* (102) AgScSe₃Zn surface (space group P2₁/m, #11), from the bulk band edges: ML-r2SCAN+rVV10 ionization potential 5.4 eV
* (101̄0) Cd₅FP₃ surface (space group P6₃/mcm, #193), from the bulk band edges: ML-hybrid DFT (HSE06) ionization potential 5.1 eV
* (103̄) C₄₄H₂₄N₄ surface (space group P1̄, #2), from the bulk band edges: ML-r2SCAN+rVV10 ionization potential 5.4 eV
* (110) ordered BaCa₂As₁.₅P₀.₅ surface (space group P2₁/m, #11), from the bulk band edges: ML-hybrid DFT (HSE06) ionization potential 3.4 eV
* (001) B₂H₁₁MgN surface (space group Pnma, #62), from the bulk band edges: ML-hybrid DFT (HSE06) ionization potential 8.0 eV
* Y2Si2O7 (space group C2/m), (010) surface, from the bulk band edges: ML-DFT (r2SCAN) ionization potential 5.5 eV
* (010) Al₄Ba₂Fe₂GeS₁₁ surface (space group Cmm2, #35), from the bulk band edges: ML-DFT (r2SCAN) ionization potential 4.8 eV
* (101̄1) As₂In₆Sc₂Se₄Te₅ surface (space group R3, #146), from the bulk band edges: ML-r2SCAN+rVV10 ionization potential 5.6 eV
* (201̄) CrLa₂O₆ surface (space group C2/c, #15), from the bulk band edges: ML-DFT (r2SCAN) ionization potential 6.7 eV
* (100) Fe₃O₃S₂Sr₂ surface (space group Pbam, #55), from the bulk band edges: ML-hybrid DFT (HSE06) ionization potential 4.5 eV
* (100) O₃PbSr surface (space group P4mm, #99), from the bulk band edges: ML-hybrid DFT (HSE06) ionization potential 6.1 eV
* CrV3O9 (space group C2/c), (001) surface, from the bulk band edges: ML-r2SCAN+U ionization potential 7.5 eV
* (0001) F₅I₃OSr₅ surface (space group P6₃/mmc, #194), from the bulk band edges: ML-hybrid DFT (HSE06) ionization potential 7.1 eV
* (010) AlMnO₆VZn surface (space group Cmcm, #63), from the bulk band edges: ML-r2SCAN+U ionization potential 6.9 eV
* Fe2S2(TeS3) (space group P21/c), (10-1) surface, from the bulk band edges: ML-hybrid DFT (HSE06) ionization potential 5.8 eV
* (101̄1) MnO₂ surface (space group P3̄m1, #164), from the bulk band edges: ML-hybrid DFT (HSE06) ionization potential 8.9 eV
* (101̄) Ba₂S₂Se₂Si surface (space group P2₁/m, #11), from the bulk band edges: ML-hybrid DFT (HSE06) ionization potential 4.8 eV
* (001) FeNb₂OsSb₂ surface (space group P4̄m2, #115), from the bulk band edges: ML-hybrid DFT (HSE06) ionization potential 4.3 eV
* (011) As₂CdGeS₂Zn₂ surface (space group P1̄, #2), from the bulk band edges: ML-hybrid DFT (HSE06) ionization potential 5.5 eV
* (101) BC₁₄NSi₁₆ surface (space group I4̄2m, #121), from the bulk band edges: ML-DFT (r2SCAN) ionization potential 5.7 eV
* (100) Nb₂NiO₆ surface (space group P4₂/mnm, #136), from the bulk band edges: ML-r2SCAN+U ionization potential 8.2 eV
* (010) AsCoS surface (space group P2₁/c, #14), from the bulk band edges: ML-DFT (r2SCAN) ionization potential 5.4 eV
* Be2VN3 (space group Cc), (010) surface, from the bulk band edges: ML-hybrid DFT (HSE06) ionization potential 6.3 eV
* (010) In₂Ni₂O₅ surface (space group P2/c, #13), from the bulk band edges: ML-r2SCAN+U ionization potential 5.9 eV
* (100) Ga₆S₂Sr₃Te₁₄ surface (space group I4̄, #82), from the bulk band edges: ML-hybrid DFT (HSE06) ionization potential 5.7 eV
* (101) AlN₆Ta₃ surface (space group Ibca, #73), from the bulk band edges: ML-DFT (r2SCAN) ionization potential 5.8 eV
* Ba4Sr2Rh3F21 (space group P1), (21-3) surface, from the bulk band edges: ML-hybrid DFT (HSE06) ionization potential 7.3 eV
* (001) AlBBaO₄ surface (space group Cm, #8), from the bulk band edges: ML-hybrid DFT (HSE06) ionization potential 6.1 eV
* (100) CrO₄Rb₂ surface (space group Pnma, #62), from the bulk band edges: ML-hybrid DFT (HSE06) ionization potential 6.8 eV
* (101̄1) BiLiO₃ surface (space group R3̄, #148), from the bulk band edges: ML-DFT (r2SCAN) ionization potential 7.9 eV
* Sb2TeS4 (space group I4/m), (100) surface, from the bulk band edges: ML-r2SCAN+rVV10 ionization potential 5.7 eV
* (001) Bi₂O₅Ti surface (space group Pnma, #62), from the bulk band edges: ML-DFT (r2SCAN) ionization potential 5.1 eV